Predictions of a model fitted to DFT for materials that may not exist (not first-principles results)

crystal, space group, system, method, remark, result
"crystalline TaZr on amorphous Al2O3, interfacial oxygen 4.5 nm⁻²", -, -, ML-r²SCAN, a learned potential made the glass; this method failed a lab check, effective metal work function 3.68 eV
HfSc6Cu3S10, R3, -, ML-HSE, -, estimated energy gap 0.00 eV
HfPd3/Si(110) metal-semiconductor junction, -, -, ML-r²SCAN, -, interface energy 0.84 J/m²
scandium vanadate, "Cmcm, No. 63", vanadium-site vacancy (v_V), ML-r2SCAN with HSE06 band edges, further charges may be stable, (+/0) CTL above the VBM 2.11 eV
LaPAuSn2, P4/nmm, -, ML-HSE, -, estimated energy gap 0.00 eV
BaNi4SnW2O16, "P1, No. 1", -, ML-r2SCAN+U, without LO-TO splitting, top zone-centre optical mode 907 1/cm
orthorhombic BiVO4(010) covered by HfW2(110), -, -, ML-r2SCAN+rVV10, this method failed a lab check, work of separation per unit area 3.02 J/m²
Pd5TiS, "P4/mmm, No. 123", -, ML-r²SCAN, -, unscreened plasma frequency 2.78 eV
amorphous SiO2/HfO2 stack with an oxide layer whose cations are 75% niobium and 25% sodium, -, -, ML-r²SCAN, a learned potential made the glass; this method failed a lab check; the HfO2 is largely crystalline, threshold-voltage change (ΔV_TH) -0.650 V
YAg3OIBr3, "P4/nmm, No. 129", -, ML-r²SCAN, -, shear modulus μ 12.6 GPa
"MgTe/In0.6875Al0.125Ga0.1875Sb, strained to InSb (110)", -, -, ML-HSE06+SOC, this method failed a lab check, conduction band offset (In0.6875Al0.125Ga0.1875Sb relative to MgTe) -1.26 eV
Ra2Sr2ZnB4O11, "C2/m, No. 12", -, ML-r²SCAN, without LO-TO splitting, top zone-centre optical mode 1353 1/cm
PdSc2In2, "R-3m, No. 166", -, ML-r²SCAN, -, formation energy -0.62 eV per atom
Ga4RhIn, "F-43m, No. 216", -, ML-r²SCAN, -, estimated energy gap 0.00 eV
"BiAlO3/PbTi0.25Ge0.75O3, strained to BiAl0.75Ga0.25O3 (001)", -, -, an ML model of a dielectric-dependent hybrid+SOC, this method failed a lab check, valence band offset (BiAlO3 relative to PbTi0.25Ge0.75O3) -0.18 eV
"InAlAs (18.75% In)/GaPSb (75% Sb), strained to In0.125Ga0.875As (001)", -, -, ML-HSE06+SOC, this method failed a lab check, valence band offset (In0.1875Al0.8125As relative to GaP0.25Sb0.75) -1.21 eV
Ra15La3PdN10, P2/m, (10-1) surface, ML-r2SCAN+D4, -, vacuum work function 2.27 eV
zinc cadmium thiocyanate, "I-4, No. 82", -, ML-r²SCAN, -, shear modulus μ 4.08 GPa
NbN(100)/ML SnSe2 junction, -, -, ML-r2SCAN+rVV10 with HSE06 band edges, this method failed a lab check, Schottky barrier Φ_n 0.02 eV
melt-quenched amorphous Ti0.42Ta0.33Ba0.25Ox, -, -, ML-r2SCAN+rVV10, a learned potential made the glass, modulus of elasticity 77 GPa
Cr3Si-type Nb3Rh, -, "neutral rhodium-site vacancy (V_Rh), rhodium chemical potential at its upper limit", ML-r²SCAN, -, defect formation energy 4.72 eV
HfTiRu2, Fm-3m, -, ML-r²SCAN, -, estimated energy gap 0.00 eV
SrTeSe2S, "Pna21, No. 33", -, ML-HSE06 with spin-orbit coupling, -, estimated energy gap 1.09 eV
La5SiBi2(210), "Pnma, No. 62", -, ML-RPBE, -, oxygen adsorption energy calculated with the RPBE functional -3.20 eV
iron borate, "C2/c, No. 15", -, ML-r²SCAN, -, "isotope-pure κ_ph at T = 300 K, averaged over directions (BTE, r2SCAN) 14.4 W/mK"
La3YGa12CoIr3, "P6/mmm, No. 191", -, ML-r²SCAN, -, estimated energy gap 0.00 eV
amorphous Si21Sb38Te41, -, -, ML-r2SCAN+rVV10, a learned potential made the glass, modulus of elasticity 23.9 GPa
Ta2O5(100) covered by cubic GeTe(111), -, -, ML-r2SCAN+rVV10, this method failed a lab check, work of separation per unit area 0.37 J/m²
Hf dissolved in Pd at 850 K, -, -, ML-r²SCAN, -, free energy change per solute atom on segregation from the bulk to grain boundaries 0.01 eV
Pb5Sn4TiO15, Cm, -, ML-r²SCAN, -, formation energy -1.82 eV per atom
Y2Ti3O9, I23, (111) surface, ML-r²SCAN, -, E_surf 0.97 J/m²
Ca3PtO, "P21212, No. 18", -, ML-HSE, -, estimated energy gap 0.00 eV